| crystal | space group | theory | elastic stiffness C11 [GPa] |
|---|---|---|---|
| C₃₀H₃₀N₂O₁₆Zr₂ | #2 | ML-r2SCAN+rVV10 | 31 |
| CuLa₂KS₄ | #63 | ML-r2SCAN+rVV10 | 111 |
| ordered Cs₀.₅Na₀.₅CaSb | #223 | ML-r2SCAN+rVV10 and r2SCAN | 50 |
| Pt₄VCa₂Ge₃ | #115 | ML-DFT (r2SCAN) | 170 |
| SrIn2Si2 | P4/mbm | ML-DFT (r2SCAN) | 78 |
| C₈H₁₆Pb₂O₁₄ | #2 | ML-r2SCAN+rVV10 | 46 |
| PdRhAgAs₂ | #115 | ML-DFT (r2SCAN) | 165 |
| CrW₂Nb₈ | #12 | ML-DFT (r2SCAN) | 264 |